Crystal  Symmetry  Functional  Real permittivity ε′ at 633 nm
Sr5Ga2Sb  #140  ML-r²SCAN  4.9